These calculated values have been blurred a little, so none is exact

crystal, space group, case, theory, remark, result
ordered Hf0.5Zr0.5O2, No. 7, "Zr vacancy, long-range-ordered alloy", approximate HSE06, v_Zr(0) can rearrange into a lower defect; the host may rearrange around v_Zr(0); the host may rearrange around v_Zr(-1); v_Zr can rearrange into a lower defect, (0/−) level relative to the valence band maximum 1.57 eV
cubic gallium(III) arsenide, -, Si dopant on a Ga site neighboring a Te dopant on an As site, approximate HSE06, -, (2+/0) level relative to the valence band maximum 1.64 eV
hafnium dioxide (HfO2), No. 29, Al dopant on a Hf site neighboring a Si dopant on a Hf site, approximate HSE06, the host may rearrange around Al_Hf–Si_Hf(+1); the host may rearrange around Al_Hf–Si_Hf(+2), (2+/+) level relative to the valence band maximum 0.59 eV
diamond cubic silicon, No. 227, substitutional Pd, approximate HSE06, -, (0/−) level relative to the valence band maximum 0.59 eV
2H-molybdenum(IV) sulfide, -, W dopant on a Mo site neighboring the Mo vacancy, approximate HSE06, W_Mo–v_Mo(-3) may not be converged, (2−/3−) level relative to the valence band maximum 1.32 eV
wurtzite zinc(II) oxide, No. 186, Li dopant on a Zn site neighboring a Sn dopant on a Zn site, approximate HSE06, at or just beyond a band edge in HSE06, (+/0) level relative to the valence band maximum 2.81 eV
diamond-cubic Ge, Fd-3m, Al on Ge's site next to N on Ge's site, approximate HSE06, -, (0/2−) level relative to the valence band maximum 0.58 eV
alpha-aluminium oxide, -, Ge dopant on an Al site neighboring a Hf dopant on an Al site, approximate HSE06, -, (−/2−) level relative to the valence band maximum 6.28 eV
rhombohedral LaAlO3, R-3c, Hf on Al's site next to a vacancy of La, approximate HSE06, the host may rearrange around Hf_Al–v_La(+2); a lower state of Hf_Al–v_La(+2) may be missing; the host may rearrange around Hf_Al–v_La(0), (2+/0) level relative to the valence band maximum 0.76 eV
4H-silicon carbide, -, B dopant on a C site neighboring a Ga dopant on a Si site, approximate HSE06, -, (0/−) level relative to the valence band maximum 1.01 eV
wurtzite gallium(III) nitride, -, As dopant on a N site neighboring an interstitial H atom, approximate HSE06, -, (+/−) level relative to the valence band maximum 2.75 eV
α-quartz silicon dioxide, No. 154, N dopant on an O site neighboring an interstitial F atom, approximate HSE06, N_O–F_i can rearrange into a lower defect, (−/2−) level relative to the valence band maximum 5.78 eV
β-silicon nitride, No. 176, O dopant on a N site neighboring an O dopant on a N site, approximate HSE06, the host may rearrange around O_N–O_N(-2), (0/2−) level relative to the valence band maximum 4.86 eV
Si2N2O, Cmc21, vacancy of O next to interstitial H, approximate HSE06, v_O–H_i(+3) is lower with its parts further apart; the atom fills the vacancy, (3+/+) level relative to the valence band maximum 0.08 eV
monoclinic zirconium oxide, No. 14, Cl dopant on an O site neighboring a Ge dopant on a Zr site, approximate HSE06, Cl_O–Ge_Zr(+5) may not be converged; the host may rearrange around Cl_O–Ge_Zr(+5), (5+/+) level relative to the valence band maximum 0.3 eV
BN, F-43m, Mg on B's site next to a vacancy of B, approximate HSE06, Mg_B–v_B(0) can rearrange into a lower defect; Mg_B–v_B can rearrange into a lower defect, (0/−) level relative to the valence band maximum 2.06 eV